Properties predicted by machine learning for known or invented materials:

triclinic C10H16FMg3O3 [P-1, no. 2] | ML-r²SCAN+rVV10 shifted to the HSE06 gap | photon energy at which the direct absorption coefficient reaches 10 μm⁻¹: 4.72 eV
Sc4SeTe5 [C2/m] | ML-r²SCAN shifted to the HSE06 gap | photon energy at which the direct absorption coefficient reaches 10 μm⁻¹: 1.54 eV
NBrF [Pcca] | ML-r²SCAN+rVV10 shifted to the HSE06 gap | photon energy at which the direct absorption coefficient reaches 10 μm⁻¹: 4.19 eV
trigonal Al2Bi2TeWO12 [P312, no. 149] | ML-r²SCAN shifted to the HSE06 gap | photon energy at which the direct absorption coefficient reaches 10 μm⁻¹: 4.09 eV
cubic Cs2KScF6 [Fm-3m, no. 225] | ML-r²SCAN shifted to the HSE06 gap + SOC | photon energy at which the direct absorption coefficient reaches 10 μm⁻¹: 9.40 eV
MgP2 [P-3m1] | ML-r²SCAN+rVV10 shifted to the HSE06 gap | photon energy at which the direct absorption coefficient reaches 10 μm⁻¹: 2.64 eV
NiZn3(CO3)4 [R-3] | ML-r²SCAN shifted to the HSE06 gap | photon energy at which the direct absorption coefficient reaches 10 μm⁻¹: 6.39 eV
orthorhombic LiSiON [Pca21, no. 29] | ML-r²SCAN shifted to the HSE06 gap | photon energy at which the direct absorption coefficient reaches 10 μm⁻¹: 7.96 eV
trigonal C10H17Br3O5Se [P321, no. 150] | ML-r²SCAN+rVV10 shifted to the HSE06 gap | photon energy at which the direct absorption coefficient reaches 10 μm⁻¹: 4.82 eV
monoclinic LiHICl [Pm, no. 6] | ML-r²SCAN+rVV10 shifted to the HSE06 gap | photon energy at which the direct absorption coefficient reaches 10 μm⁻¹: 5.90 eV
orthorhombic RbZn2AsH2 [Cmcm, no. 63] | ML-r²SCAN shifted to the HSE06 gap | photon energy at which the direct absorption coefficient reaches 10 μm⁻¹: 3.57 eV
Tl2PaI4F2 [C2/m] | ML-r²SCAN+rVV10 shifted to the HSE06 gap | photon energy at which the direct absorption coefficient reaches 10 μm⁻¹: 4.93 eV
orthorhombic Co2Fe3Cr(AsO4)6 [Pbam, no. 55] | ML-r²SCAN+U shifted to the HSE06 gap | photon energy at which the direct absorption coefficient reaches 10 μm⁻¹: 3.16 eV
AgLaTh2N4 [Cmcm] | ML-r²SCAN shifted to the HSE06 gap | photon energy at which the direct absorption coefficient reaches 10 μm⁻¹: 3.07 eV
tetragonal Ba(AsF6)2 [I-42d, no. 122] | ML-r²SCAN shifted to the HSE06 gap | photon energy at which the direct absorption coefficient reaches 10 μm⁻¹: 9.22 eV
monoclinic ZrO(SO4) [C2/c, no. 15] | ML-r²SCAN shifted to the HSE06 gap | photon energy at which the direct absorption coefficient reaches 10 μm⁻¹: 6.28 eV